ML estimates

formula; space group; system; functional; result
Ni₂HoGe₂(112) surface; I4/mmm; -; an ML model of the study of adsorption in HSE06+D4 (starting from r2SCAN's structures); adsorption energy E_ads of CO calculated using HSE06 with the D4 dispersion correction -1.8 eV
ordered Ge₀.₇₅Si₀.₂₅(001) surface; I-42d; -; an ML model of the study of adsorption in HSE06+D4 (starting from r2SCAN's structures); HSE06-D4 Ead of O -0.4 eV
AuFe₃Sc₂(10-14) surface; R-3m; -; ML-DFT (r2SCAN); energy of fluorine adsorption with the regularized-restored SCAN (r²SCAN) functional -2.6 eV
Zn₃Ca₄(110) surface; I-43d; -; ML-DFT (r2SCAN); energy of hydrogen adsorption with the regularized-restored SCAN (r²SCAN) functional -0.7 eV
Ag₃Ni₄In₃Sc(111) surface; F-43m; -; an ML model of the study of adsorption in HSE06 (starting from r2SCAN's structures); CO adsorption energy (HSE06) -1.8 eV
IrCo₃Fe₄(102) surface; P4/mmm; -; ML-RPBE; RPBE-calculated hydrogen adsorption energy ΔE_H* -0.5 eV
ZnNi₄Fe₃(116) surface; I4₁/acd; -; ML-DFT (r2SCAN); energy of hydrogen adsorption with the regularized-restored SCAN (r²SCAN) functional -0.7 eV
MgMn5Cu8Sn2S16; F-43m; (110) surface; ML-RPBE; RPBE-calculated hydrogen adsorption energy ΔE_H* -0.2 eV
Ni₅Ho₃Ge₁₀(100) surface; Pmm2; -; ML-RPBE; energy of adsorption of CH₃ (GGA-RPBE) 0.7 eV
Mn2GaAl; Fm-3m; (110) surface; ML-RPBE; energy of adsorption of CH₃ (GGA-RPBE) 0.9 eV
ZnIr₄Ta₃(100) surface; P2/m; -; ML-RPBE; energy of adsorption of OH (GGA-RPBE) -0.8 eV
BaSrAuAs; F-43m; (100) surface; ML-RPBE; RPBE-calculated hydrogen adsorption energy ΔE_H* 0.2 eV
YHfPdGe; Pmmm; (110) surface; an ML model of the study of adsorption in HSE06 (starting from r2SCAN's structures); HSE06 ΔE_ads(O) -2.4 eV
PaKO₃(211) surface; Pm-3m; -; ML-RPBE; RPBE-calculated oxygen adsorption energy ΔE_O* 2.0 eV
Pd9In2Bi; P4/mmm; (103) surface; an ML model of the study of adsorption in HSE06+D4 (starting from r2SCAN+rVV10's structures); HSE06-D4 Ead of S -1.6 eV
Ga₃Cu₂Ca₃(010) surface; Cmcm; -; ML-RPBE; RPBE-calculated hydrogen adsorption energy ΔE_H* -0.2 eV